Estimates, from a fitted model

For each compound: ML-estimated volume modulus [GPa]; ML-estimated elastic modulus [GPa]
Nb0.54Mo0.46: 214 210
Ba0.92Pd4Sb10.42Sn1.58 (Im-3): 73 90
LuAl12 (#225): 79 110
RhC0.9408N0.0392 (Fm-3m): 257 250
Li4Ge24 (#63): 64 90
FeRuP: 221 260
Zn0.6Mn2.4O4: 177 160
V2MnC: 204 280
K(VBi3)4: 40.6 43
Ba2Sm2Zn2Sn2O11: 139 170
TeCl3: 10.8 16
Li5C2 (#15): 36.9 58
La4BiSe2: 62 75
BaKF3: 40.1 49
Cr0.32V0.68 (#229): 186 140
EuMo2O2N2: 196 230
Ge5Te3: 39.5 52
Ti0.1Ta0.9C0.994: 338 523
Cs2MoO6H4: 18.2 20
Ce0.8Y0.2 (#225): 23.3 35
Na2CuH4S4: 21.8 27
CuCo: 155 160
Mg0.99Ba0.01SiO3: 160 250
PN: 59 140